Estimates for ideal, clean interfaces

Compound & Method & Work of interfacial separation [J/m2] \\
\hline
Im-3m Ir3Ge7(100) on C2/m Ni3Sn4(001) & surrogate r²SCAN+rVV10 & 2.1 \\
monoclinic Pt5Se4(001) deposited on cubic Ir(110) & surrogate r²SCAN+rVV10 & 2.8 \\